# A fitted model's guesses for known or invented materials (not first-principles results)

- NiSiO3 in C2/c, (100) surface: ML-r2SCAN+U valence band maximum below the vacuum level 6.01 eV